## monoclinic niobium trisulfide (space group P2<sub>1</sub>/c, No. 14), interstitial H atom
ML-r2SCAN+rVV10 with HSE06 band edges results
remark: further charges may be stable
charge-state transition level (0/−1) referenced to the VBM: 0.68 eV

## monoclinic Cu<sub>2</sub>ZnGeTeS<sub>3</sub> (space group Cm, No. 8), Cu monovacancy
ML-HSE06 hybrid DFT results
remark: further charges may be stable
charge-state transition level (0/−1) referenced to the VBM: 0.06 eV

## PtGeSe (space group Pca21), P on Se's site
ML-r2SCAN with HSE06 band edges results
remark: further charges may be stable
charge-state transition level (0/−1) referenced to the VBM: 0.00 eV

## orthorhombic Zn<sub>2</sub>SnGeN<sub>4</sub> (space group Pna2<sub>1</sub>, No. 33), Sn monovacancy
ML-r2SCAN+rVV10 with HSE06 band edges results
remark: further charges may be stable
charge-state transition level (0/−1) referenced to the VBM: 1.77 eV

## hexagonal Al<sub>5</sub>C<sub>3</sub>N (space group P6<sub>3</sub>mc, No. 186), substitutional O on the C site
ML-HSE06 hybrid DFT results
remark: further charges may be stable
charge-state transition level (0/−1) referenced to the VBM: 1.91 eV

## BaSiN2 (space group Cmce), K on Ba's site
ML-r2SCAN with HSE06 band edges results
remark: further charges may be stable
charge-state transition level (0/−1) referenced to the VBM: 0.40 eV

## CdAl2O4 (space group R-3m), Al on Cd's site
ML-DD-RSH-CAM results
remark: further charges may be stable
charge-state transition level (0/−1) referenced to the VBM: 5.60 eV

## hexagonal Ag<sub>2</sub>HfF<sub>6</sub> (space group P-62m, No. 189), F monovacancy
ML-DD-RSH-CAM results
remark: further charges may be stable
charge-state transition level (0/−1) referenced to the VBM: 6.00 eV

## Rb2CdSiTe2Se2 (space group Fmm2), Te on Se's site
ML-DD-RSH-CAM results
remark: further charges may be stable
charge-state transition level (0/−1) referenced to the VBM: 2.68 eV

## monoclinic ordered Ga<sub>0.25</sub>In<sub>0.75</sub>N (space group Cm, No. 8), N-on-Ga antisite
ML-HSE06 hybrid DFT results
remark: further charges may be stable
charge-state transition level (0/−1) referenced to the VBM: 1.42 eV

## orthorhombic CdSnAsP (space group I2<sub>1</sub>2<sub>1</sub>2<sub>1</sub>, No. 24), substitutional Sb on the Sn site
ML-r2SCAN with HSE06 band edges results
remark: further charges may be stable
charge-state transition level (0/−1) referenced to the VBM: 1.06 eV

## hexagonal CaMn<sub>2</sub>O<sub>4</sub> (space group P-6, No. 174), Mn-on-Ca antisite
ML-HSE06 hybrid DFT results
remark: further charges may be stable
charge-state transition level (0/−1) referenced to the VBM: 2.84 eV

## Be3GaTeSe3 (space group P1), Li on Be's site
ML-DD-RSH-CAM results
remark: further charges may be stable
charge-state transition level (0/−1) referenced to the VBM: 0.36 eV

## orthorhombic Cu<sub>3</sub>NbSe<sub>2</sub>S<sub>2</sub> (space group Cmm2, No. 35), interstitial H atom
ML-r2SCAN with HSE06 band edges results
remark: further charges may be stable
charge-state transition level (0/−1) referenced to the VBM: 1.68 eV

## tetragonal lanthanum vanadate (space group I4<sub>1</sub>/a, No. 88), vanadium-on-La antisite
ML-DD-RSH-CAM results
remark: further charges may be stable
charge-state transition level (0/−1) referenced to the VBM: 3.58 eV

## cubic Be<sub>3</sub>SnS<sub>4</sub> (space group P-43m, No. 215), Sn monovacancy
ML-HSE06 hybrid DFT results
remark: further charges may be stable
charge-state transition level (0/−1) referenced to the VBM: 0.45 eV

## hexagonal indium arsenide (space group P6<sub>3</sub>mc, No. 186), substitutional Mg on the In site
ML-r2SCAN+rVV10 with HSE06 band edges results
remark: further charges may be stable
charge-state transition level (0/−1) referenced to the VBM: 0.03 eV

## monoclinic RaAgScSe<sub>3</sub> (space group P2<sub>1</sub>/m, No. 11), substitutional N on the Se site
ML-HSE06 hybrid DFT results
remark: further charges may be stable
charge-state transition level (0/−1) referenced to the VBM: 0.03 eV

## tetragonal Mg<sub>2</sub>CdZn<sub>2</sub>Te<sub>5</sub> (space group I-4m2, No. 119), substitutional Li on the Cd site
ML-r2SCAN+rVV10 with HSE06 band edges results
remark: further charges may be stable
charge-state transition level (0/−1) referenced to the VBM: 0.18 eV

## cubic zinc selenide (space group F-43m, No. 216), Se monovacancy
ML-DD-RSH-CAM results
remark: further charges may be stable
charge-state transition level (0/−1) referenced to the VBM: 2.84 eV

## orthorhombic RbNa<sub>2</sub>YO<sub>3</sub> (space group Pmmn, No. 59), substitutional N on the O site
ML-HSE06 hybrid DFT results
remark: further charges may be stable
charge-state transition level (0/−1) referenced to the VBM: 2.56 eV

## monoclinic Sr<sub>2</sub>CaWO<sub>6</sub> (space group P2<sub>1</sub>/c, No. 14), substitutional N on the O site
ML-r2SCAN with HSE06 band edges results
remark: further charges may be stable
charge-state transition level (0/−1) referenced to the VBM: 2.01 eV

## zircon-type hafnium silicate, substitutional Nb on the Hf site
ML-r2SCAN meta-GGA results
remark: further charges may be stable
charge-state transition level (0/−1) referenced to the VBM: 5.51 eV

## cubic calcium oxide (space group Fm-3m, No. 225), substitutional Li on the Ca site
ML-r2SCAN with HSE06 band edges results
remark: further charges may be stable
charge-state transition level (0/−1) referenced to the VBM: 0.83 eV